At the ML-r2SCAN level, monoclinic Cd₂SrBr₂O₂ [C2/m] shows a total integrated IR intensity of 2194 km/mol. According to ML-r2SCAN, trigonal Nb₄Sr₅O₁₅ [P-3c1] has a total integrated IR intensity of 31410 km/mol. According to ML-r2SCAN, tetragonal SnSiSe₄ [I-4] has a total integrated IR intensity of 1474 km/mol. At the ML-r2SCAN+rVV10 and r2SCAN level, monoclinic AlBeAgTe₃ [Cm] shows a total integrated IR intensity of 1700 km/mol. At the ML-r2SCAN+U and HSE06 level, Al2RuO4 [Imma] shows a total integrated IR intensity of 5767 km/mol. According to ML-r2SCAN, orthorhombic BiZn₆Li₇K₂O₁₃ [Amm2] has a total integrated IR intensity of 12735 km/mol. At the ML-r2SCAN level, monoclinic Cu₃Gd₂Ge₃Te₅O₂₅ [P2₁] shows a total integrated IR intensity of 24971 km/mol. At the ML-r2SCAN+rVV10 and r2SCAN level, monoclinic ScAs₃Se₆ [P2₁/m] shows a total integrated IR intensity of 4084 km/mol.